Estimates for ideal, clean interfaces

crystal	method	remark	work of separation [J/m²]
Cd(0001) on ThO2(111) (fluorite structure)	surrogate r2SCAN+rVV10	this method failed a lab check: a work of adhesion's change between two substrates	0.48
monoclinic molybdenum dioxide (100)/orthorhombic platinum digermanide (010)	surrogate r2SCAN+rVV10	-	1.16
B2 NdHg(110)/tetragonal copper gallium sulfide (101)	surrogate r2SCAN+rVV10	this method failed a lab check: work of separation	1.91
orthorhombic iron diselenide (010)/orthorhombic TlAgTe(001)	surrogate r2SCAN+rVV10	-	0.66
hexagonal LaZn5(10-10)/hexagonal tantalum diboride (0001)	surrogate r2SCAN+rVV10	-	3.57
orthorhombic Ge2ON2(100)/orthorhombic dicalcium silicate (010)	surrogate r2SCAN+rVV10	-	2.91
hexagonal cobalt(0001)/3C-Ag(110)	surrogate r2SCAN+rVV10	-	2.38
monoclinic zirconium triselenide (001)/monoclinic bismuth dioxide (100)	surrogate r2SCAN+rVV10	-	0.24